Estimated by a model fitted to DFT

cubic ZnTe, molybdenum–niobium defect pair (Mo(Zn)–Nb(Zn)) by estimated DFT-HSE06 -> E_bind (> 0 is attractive) for (Mo(Zn)–Nb(Zn))^• formed from Mo(Zn)^× + Nb(Zn)^• 0.18 eV
cubic diamond (C), arsenic–nickel defect pair (As(C)–Ni(C)) by surrogate DFT-HSE06 (remark: shallow levels aren't counted) -> (+/0) CTL below the CBM 4.11 eV
zincblende GaAs, vacancy-mediated fluorine diffusion on the arsenic sublattice, singly negative by estimated DFT-r2SCAN -> migration barrier 2.67 eV
4H-SiC (space group P63mc), Ag on C's site next to F on C's site by estimated DFT-HSE06 (remark: shallow levels aren't counted) -> (3+/2+) CTL above the VBM 0.14 eV
diamond cubic Si, bismuth–lithium defect pair (Bi(Si)–Li(i)) by ML-estimated DFT-HSE06 (remark: shallow levels aren't counted) -> (2+/+) CTL above the VBM 0.78 eV
MgO (space group Fm-3m), Re on Mg's site next to interstitial Co by ML-DFT-HSE06 -> E_bind (> 0 is attractive) for (Re(Mg)–Co(i))′′ formed from Re(Mg)′ + Co(i)′ 1.06 eV
zincblende InP, molybdenum hopping between interstitial positions, singly positive by estimated DFT-HSE06 -> migration barrier 1.13 eV
α-quartz GeO2 (space group P3121), N on O's site next to interstitial Mn by ML-predicted DFT-HSE06 -> E_bind (> 0 is attractive) for neutral defects 2.62 eV